Estimated by a model fitted to DFT

surrogate r²SCAN+rVV10 run on Pt3Ge(211) (I4/mcm)/NbN(10-11) (P-6m2) stack finished: interfacial work of separation = 3.96 J m-2
surrogate r²SCAN+rVV10 run on WC(11-20) (P-6m2)/InF3(01-12) (R-3c) stack (remark: this method failed a lab check: work of separation) finished: interfacial work of separation = 2.02 J m-2
surrogate r²SCAN+rVV10 run on NdHg(100) (Pm-3m)/SrCO3(100) (Pnma) stack (remark: this method failed a lab check: work of separation) finished: interfacial work of separation = 0.97 J m-2
surrogate r²SCAN+rVV10 run on Pm-3n V3Sb(100) on P63/m Ti3Se4(10-10) finished: interfacial work of separation = 2.32 J m-2
surrogate r²SCAN+rVV10 run on CuAu(101)/B-terminated MgB2(10−14) stack (remark: this method has passed no lab check, and failed one on pairs that react) finished: interfacial work of separation = 2.15 J m-2
surrogate r²SCAN+rVV10 run on Tl(0001)/N-terminated Ti3AlN(001) stack (remark: this method has passed no lab check, and failed one on pairs that react) finished: interfacial work of separation = 1.23 J m-2
surrogate r²SCAN+rVV10 run on Sr(001)/LiYF4(101) stack (remark: this method failed a lab check: a work of adhesion's change between two substrates) finished: interfacial work of separation = 0.49 J m-2
surrogate r²SCAN+rVV10 run on NiGe(101) (Pnma)/MgAu(111) (Pm-3m) stack finished: interfacial work of separation = 2.09 J m-2
surrogate r²SCAN+rVV10 run on Al(111) on Ta-ended TaN(0001) (ε-TaN structure) (remark: this method has passed no lab check, and failed one on pairs that react) finished: interfacial work of separation = 4.52 J m-2
surrogate r²SCAN+rVV10 run on TiSb2(112) (I4/mcm)/Pd(111) (Fm-3m) stack finished: interfacial work of separation = 3.23 J m-2
surrogate r²SCAN+rVV10 run on LaRh(010) (Cmcm)/Zr5Si3(10-10) (P6_3/mcm) stack finished: interfacial work of separation = 2.42 J m-2
surrogate r²SCAN+rVV10 run on AgInTe2(110) (I-42d)/BaTiO3(210) (P4mm) stack finished: interfacial work of separation = 0.78 J m-2
surrogate r²SCAN+rVV10 run on Im-3m Ta(110) on Pnma YScO3(100) (remark: this method failed a lab check: work of separation) finished: interfacial work of separation = 2.19 J m-2
surrogate r²SCAN+rVV10 run on TaSi2(0001) (P6_422)/Rh(111) (Fm-3m) stack finished: interfacial work of separation = 5.69 J m-2
surrogate r²SCAN+rVV10 run on MoSi2(110) (I4/mmm)/CoAsS(010) (Pca2_1) stack (remark: this method failed a lab check: work of separation) finished: interfacial work of separation = 1.83 J m-2
surrogate r²SCAN+rVV10 run on TbZn(100) (Pm-3m)/ThTe(100) (Pm-3m) stack finished: interfacial work of separation = 2.51 J m-2
surrogate r²SCAN+rVV10 run on R-3m NiBr2(0001) on P42/nmc HfO2(100) finished: interfacial work of separation = 0.39 J m-2
surrogate r²SCAN+rVV10 run on TbNiSb(100) (F-43m)/BaHBr(001) (P4/nmm) stack finished: interfacial work of separation = 0.84 J m-2
surrogate r²SCAN+rVV10 run on Al(001)/N-terminated tungsten carbide-type TaN(10−12) stack (remark: this method has passed no lab check, and failed one on pairs that react) finished: interfacial work of separation = 2.56 J m-2
surrogate r²SCAN+rVV10 run on Cmcm ZrGe2(010) on Pm-3m YbIn(111) finished: interfacial work of separation = 2.12 J m-2
surrogate r²SCAN+rVV10 run on TiAl3(001) (I4/mmm)/Au(110) (Fm-3m) stack finished: interfacial work of separation = 3.14 J m-2
surrogate r²SCAN+rVV10 run on P63/mmc Zr3Al3C5(0001) on P63/mmc Tm(10-10) finished: interfacial work of separation = 3.12 J m-2
surrogate r²SCAN+rVV10 run on MgCN2(01-12) (R-3m)/LiF(100) (Fm-3m) stack finished: interfacial work of separation = 0.46 J m-2
surrogate r²SCAN+rVV10 run on LaRh(010) (Cmcm)/CuMnAs(001) (P4/nmm) stack finished: interfacial work of separation = 2.39 J m-2